Rough figures, taken from calculations and perturbed at random.

We consider a substitutional aluminum impurity next to a substitutional boron impurity in cubic diamond (carbon), for which the approximate r2SCAN lowest energy found relative to the nearest pair (charge -2, 3.56 Å apart) is about -2.60 eV.
Approximate r2SCAN | a substitutional aluminum impurity next to a substitutional sulfur impurity in silicon-I | lowest energy found relative to the nearest pair (charge +1, 5.45 Å apart) | about 1.1 eV
In approximate r2SCAN, the lowest energy found relative to the nearest pair (charge +1, 4.52 Å apart) associated with a substitutional bismuth impurity next to a substitutional carbon impurity in silicon-I is about 0.05 eV.
When titanium at the aluminum position next to zirconium at the aluminum position in wurtzite aluminum nitride (P63mc) is treated with approximate r2SCAN, the lowest energy found relative to the nearest pair (charge +2, 4.37 Å apart) is about -0.39 eV.
When N on O's site next to Ti on Hf's site in HfO2 (Pca21) is treated with approximate r2SCAN, the lowest energy found relative to the nearest pair (charge -1, 4.47 Å apart) is 0.17 eV.
The value we adopt for the approximate r2SCAN lowest energy found relative to the nearest pair (charge -2, 3.97 Å apart) of N on O's site next to N on O's site in anatase TiO2 (I41/amd) (remark: a level of N_O–N_O may be missing) is about 0.24 eV.
Property: lowest energy found relative to the nearest pair (charge 0, 3.79 Å apart); system: a vacancy of O next to a vacancy of Zn in wurtzite ZnO (P63mc); approximate r2SCAN value: 1.5 eV.
With exchange and correlation described by approximate r2SCAN, the lowest energy found relative to the nearest pair (charge -3, 4.16 Å apart) for Mg on Hf's site next to N on O's site in HfO2 (Pca21) is -0.34 eV.
According to approximate r2SCAN, the lowest energy found relative to the nearest pair (charge -1, 4.97 Å apart) for an oxygen vacancy next to an yttrium vacancy in cubic yttrium oxide equals about 1.48 eV.
Next is Sb on Si's site next to Te on Si's site in diamond cubic Si (Fd-3m), where approximate r2SCAN puts the lowest energy found relative to the nearest pair (charge +3, 4.52 Å apart) at about -0.3 eV.
With approximate r2SCAN, the lowest energy found relative to the nearest pair (charge 0, 3.69 Å apart) for fluorine at the oxygen position next to lanthanum at the zirconium position in HZO (Pc, an ordered alloy) is about 0.15 eV.
For reference, the approximate r2SCAN lowest energy found relative to the nearest pair (charge -1, 4.29 Å apart) for sulfur at the oxygen position next to zinc at the gallium position in β-gallium oxide (C2/m) is about 0.52 eV.
Entry for germanium at the zirconium position next to an oxygen vacancy in baddeleyite (zirconia): approximate r2SCAN lowest energy found relative to the nearest pair (charge +2, 5.02 Å apart) = about 0.75 eV.
Here the lowest energy found relative to the nearest pair (charge 0, 4.61 Å apart) for tin at the gallium position next to a zinc-on-gallium antisite in IGZO (P2/m, an ordered alloy) is given by approximate r2SCAN as 0.31 eV.
With exchange and correlation described by approximate r2SCAN, the lowest energy found relative to the nearest pair (charge +1, 4.98 Å apart) for Zn on In's site next to a vacancy of O in bixbyite In2O3 (Ia-3) is about 0.41 eV.
